Estimates, from a fitted model

Columns: ML-estimated energy gap [eV]; ML-estimated formation enthalpy [eV/atom]; ML-estimated Debye temperature [kelvin]; ML-estimated indentation hardness [HV]; ML-estimated static dielectric constant ε_s
K₂ZnSe₀.₇S₁.₃: 3.49 -1.28 232 89 7.9
CdSiH₂O₄: 5.04 -1.95 393 404 7.2
Zn₁.₈Cd₁.₂P₂: 1.04 -0.29 271 274 22.9
K₄Se₁₄V₃: 1.33 -0.78 156 106 10.9
Mg2TaN3 (P63mc): 2.47 -1.30 525 1232 44.0
MnSiS₂N₂F₆: 4.51 -1.71 248 188 4.69
HoB₀.₅Nd₀.₅O₃: 5.53 -3.66 423 828 16.3
RbBi₀.₉₅Sb₀.₀₅Se₂: 0.89 -0.77 177 88 38.2
Eu0.5Pb0.5Te0.6Se0.35S0.05: 0.82 -1.22 172 122 35.1
IrSeCl: 1.47 -0.51 194 356 9.4
NaBe₂GaTe₄: 2.01 -0.56 204 250 10.5
As₀.₀₉Bi₀.₉₁SeI: 1.29 -0.33 127 75 38.9
Ca₀.₆Sr₂.₄LaMnCrO₈: 1.98 -2.98 452 856 20.7
KYCdTe3: 1.82 -1.20 158 124 12.8
TbMn₄Cu₃O₁₂: 0.72 -1.87 558 1263 22.1
Hg₂Te₄Si: 1.00 -0.18 144 128 18.4
AgHgSeCl: 2.18 -0.43 114 45.7 14.5
MgTi₂(AsO₅)₂: 3.24 -2.42 538 748 11.8
Pd(BrO₃)₂: 1.83 -0.12 205 239 5.8
Sn₀.₈₉₇₃Ti₀.₀₉₉₇Se: 0.74 -0.51 198 105 54
CdSb₀.₇As₀.₃S: 1.26 -0.40 192 205 19.4
Na4SnRh6W3O22: 1.47 -1.66 397 831 14.7
NdAl₂.₄In₀.₆S₆: 2.46 -1.54 310 349 14.8
Gd₅O₄(SeO₃)₂I₃: 3.46 -2.64 253 398 12.1
InAl₃N₄: 3.98 -1.22 693 1386 9.7
Rb₂Hg₃Se₄: 1.95 -0.68 130 75 13.8
Pb₀.₉₃Sr₀.₀₇Te (Fm-3m): 0.41 -0.44 169 43.4 340
ZnIn₄As₄S: 0.76 -0.40 244 348 13.9
CuZnPtS₄: 1.14 -0.51 304 408 14.1
K3Al0.9Bi2.1Ge7Se20: 1.76 -0.57 175 177 15.4
La2NBr0.25Cl2.75: 4.06 -2.51 241 234 12.9
Sr₃In₂O₆: 3.16 -2.53 344 569 18.9